Learned estimates of DFT results (not first-principles results).

Al3ZrSc2 (No. 74) by ML-DFT (r2SCAN) => bulk modulus −V(∂P/∂V) 89 GPa
LaYGa4P3Au (No. 115) by ML-DFT (r2SCAN) => Re ε_r at 633 nm wavelength 6.1
Y3Ba2Te6 (No. 12) by ML-r²SCAN+rVV10 => universal anisotropy index A^U 1.34
Cu3PdBa2Ge4 (No. 115) by ML-DFT (r2SCAN) => Re ε_r at 633 nm wavelength -7.7
Nb3TeI4Cl3 (No. 156) by ML-r²SCAN shifted to the HSE06 gap + spin-orbit coupling => limiting efficiency of a 0.5-micrometre-thick solar cell based on the direct absorption spectrum 29.8 %
LaSm7Co2H2O16 (P-1) by ML-r²SCAN+U => zero-point vibrational energy (ZPVE) 75 meV/atom
Ca4NbCu4As8Pd6 (No. 12) by ML-DFT (r2SCAN) => width of the hyperbolic frequency range 0.000 eV
Sr2Mg2Mn2Si4Pd11 (No. 6) by ML-DFT (r2SCAN) => imaginary part of the dielectric constant due to interband transitions at 5 eV 5.43
Pt6VMo (No. 123) by ML-DFT (r2SCAN) (remark: probably metallic, and in good metals electrons carry most of the heat) => minimum lattice thermal conductivity κ_min 0.88 W m-1 K-1
Ca3TaHf2As6 (Cmce) by ML-DFT (r2SCAN) => width of the hyperbolic frequency range 0.004 eV
Hf3N (Immm) by ML-DFT (r2SCAN) => Re ε_r at 633 nm wavelength 3.3
Pt2La2S7 (No. 227) by ML-r²SCAN+U => Pugh ratio (K/G) 2.33
As2Te2S (No. 14) by ML-DFT (r2SCAN) => atomic volume 29.9 Å^3/atom
Pd7Ir2La3 (No. 1) by ML-DFT (r2SCAN) => atomic volume 19.1 Å^3/atom
Sr5Ac8La12Zr4Nb6 (P-1) by ML-DFT (r2SCAN) => plasma frequency along the direction where it is lowest 1.39 eV
ScAgCaTe3 (No. 63) by ML-r²SCANh => atomic volume 28.0 Å^3/atom
SbMgInSn (No. 47) by ML-DFT (r2SCAN) => second-order elastic constant C33 69 GPa
Pr2MnBaO6 (No. 146) by ML-r²SCAN+U => second-order elastic constant C44 44.6 GPa
PdP2 (P21/c), (001) surface by ML-DFT (r2SCAN) => tensile surface stress τ averaged over in-plane directions 0.50 N/m
Ba8Ga8Si8PAu3 (No. 5) by ML-DFT (r2SCAN) => second-order elastic constant C66 34.3 GPa
GaSe(0001) (P63/mmc)/trigonal MgO2H2(0001) by ML-r²SCAN+rVV10 with HSE06 band edges => E_c(GaSe) - E_c(MgO2H2) -4.45 eV
Pd9MoZn2 (No. 123) by ML-DFT (r2SCAN) => imaginary part of the dielectric constant due to interband transitions at 0.75 eV 67
Pd2MgSb2 (No. 123) by ML-DFT (r2SCAN) => width of the hyperbolic frequency range 0.000 eV
Bi2InVO7 (No. 8), substitutional gallium on the vanadium site (Ga_V) by ML-hybrid DFT (HSE06) (remark: further charges may be stable) => E_c − ε(0/-) 2.86 eV